Neural-network predictions for known or invented materials:

Calculations on a Hf3Ni gate on ZrO2, with 7 interfacial O atoms per nm² with ML-DFT (r2SCAN) (remark: a learned potential made the glass; this method failed a lab check) yield an effective work function of 3.6 eV.
Calculations on Au3V on amorphous HfO2 with ML-DFT (r2SCAN) (remark: a learned potential made the glass; this method failed a lab check) yield an effective work function of 4.4 eV.
Calculations on a crystalline NbWC2 gate on HfO2 with ML-DFT (r2SCAN) (remark: a learned potential made the glass; this method failed a lab check) yield an effective work function of 4.2 eV.
With ML-DFT (r2SCAN), we obtain for a crystalline Nb3Ru gate on ZrO2 (remark: a learned potential made the glass; this method failed a lab check) an effective work function of 3.8 eV.
With ML-DFT (r2SCAN), we obtain for crystalline Al3Ag on amorphous HfO2 (remark: a learned potential made the glass; this method failed a lab check) an effective work function of 3.5 eV.
With ML-DFT (r2SCAN), we obtain for a CoMg gate on SiO2 (remark: a learned potential made the glass; this method failed a lab check) an effective work function of 3.3 eV.
With ML-DFT (r2SCAN), we obtain for HfMg on amorphous ZrO2 (remark: a learned potential made the glass; this method failed a lab check) an effective work function of 3.6 eV.
With ML-DFT (r2SCAN), we obtain for crystalline NbYC2 on amorphous Al2O3 (remark: a learned potential made the glass; this method failed a lab check) an effective work function of 3.7 eV.
With ML-DFT (r2SCAN), we obtain for largely disordered LaY on amorphous HfO2 (remark: a learned potential made the glass; this method failed a lab check) an effective work function of 3.3 eV.
With ML-DFT (r2SCAN), we obtain for a crystalline MoAlC2 gate on ZrO2 (remark: a learned potential made the glass; this method failed a lab check) an effective work function of 3.8 eV.
With ML-DFT (r2SCAN), we obtain for an Ir3W gate on HfO2, with 7 interfacial O atoms per nm² (remark: a learned potential made the glass; this method failed a lab check) an effective work function of 5.6 eV.
With ML-DFT (r2SCAN), we obtain for an Y3Cr gate on Al2O3 (remark: a learned potential made the glass; this method failed a lab check) an effective work function of 3.4 eV.
Calculations on largely disordered AlCr on amorphous HfO2 with 4.5 O/nm² between them with ML-DFT (r2SCAN) (remark: a learned potential made the glass; this method failed a lab check) yield an effective work function of 3.7 eV.
Calculations on a crystalline CuPt gate on Al2O3 with ML-DFT (r2SCAN) (remark: a learned potential made the glass; this method failed a lab check) yield an effective work function of 5.3 eV.
Calculations on a CrPb gate on Al2O3, with 7 interfacial O atoms per nm² with ML-DFT (r2SCAN) (remark: a learned potential made the glass; this method failed a lab check) yield an effective work function of 5.0 eV.
With ML-DFT (r2SCAN), we obtain for a crystalline NbWC2 gate on Al2O3 (remark: a learned potential made the glass; this method failed a lab check) an effective work function of 4.1 eV.
With ML-DFT (r2SCAN), we obtain for crystalline Rh on amorphous ZrO2 with 4.5 O/nm² between them (remark: a learned potential made the glass; this method failed a lab check) an effective work function of 5.5 eV.
With ML-DFT (r2SCAN), we obtain for OsMo on amorphous Al2O3 (remark: a learned potential made the glass; this method failed a lab check) an effective work function of 4.2 eV.
With ML-DFT (r2SCAN), we obtain for an Al3N gate on HfO2 (remark: a learned potential made the glass; this method failed a lab check) an effective work function of 3.5 eV.
With ML-DFT (r2SCAN), we obtain for a largely disordered BeIr gate on Al2O3, with 2 interfacial O atoms per nm² (remark: a learned potential made the glass; this method failed a lab check) an effective work function of 4.6 eV.
Calculations on AuSi on amorphous SiO2 with ML-DFT (r2SCAN) (remark: a learned potential made the glass; this method failed a lab check) yield an effective work function of 4.3 eV.
Calculations on a crystalline Zr3MoIr4 gate on Al2O3 with ML-DFT (r2SCAN) (remark: a learned potential made the glass; this method failed a lab check) yield an effective work function of 4.1 eV.
With ML-DFT (r2SCAN), we obtain for a crystalline CuRh gate on HfO2, with 2 interfacial O atoms per nm² (remark: a learned potential made the glass; this method failed a lab check) an effective work function of 5.2 eV.
Calculations on V3Zr on amorphous HfO2 with ML-DFT (r2SCAN) (remark: a learned potential made the glass; this method failed a lab check) yield an effective work function of 3.6 eV.
Calculations on a largely disordered LuTi gate on ZrO2 with ML-DFT (r2SCAN) (remark: a learned potential made the glass; this method failed a lab check) yield an effective work function of 3.5 eV.
Calculations on a crystalline Au3V gate on HfSiO4, with 2 interfacial O atoms per nm² with ML-DFT (r2SCAN) (remark: a learned potential made the glass; this method failed a lab check) yield an effective work function of 5.3 eV.
Calculations on a largely disordered BaTa gate on Al2O3 with ML-DFT (r2SCAN) (remark: a learned potential made the glass; this method failed a lab check) yield an effective work function of 3.1 eV.
With ML-DFT (r2SCAN), we obtain for a NiRu gate on SiO2 (remark: a learned potential made the glass; this method failed a lab check) an effective work function of 4.4 eV.
Calculations on a Ca3Sc gate on ZrO2 with ML-DFT (r2SCAN) (remark: a learned potential made the glass; this method failed a lab check) yield an effective work function of 3.5 eV.
With ML-DFT (r2SCAN), we obtain for a Ba3Hf gate on ZrO2 (remark: a learned potential made the glass; this method failed a lab check) an effective work function of 3.5 eV.
Calculations on a Sc3Sn gate on ZrO2 with ML-DFT (r2SCAN) (remark: a learned potential made the glass; this method failed a lab check) yield an effective work function of 3.6 eV.
Calculations on largely disordered Mo3Ba on amorphous HfO2 with ML-DFT (r2SCAN) (remark: a learned potential made the glass; this method failed a lab check) yield an effective work function of 3.3 eV.